Estimates, from a fitted model

For Nb10V4Se13: ML-estimated melting point ≈ 2000 K
For LaF2: ML-estimated melting point ≈ 1900 K
For MnAg2: ML-estimated melting point ≈ 1600 K
For BeGeP2: ML-estimated melting point ≈ 1700 K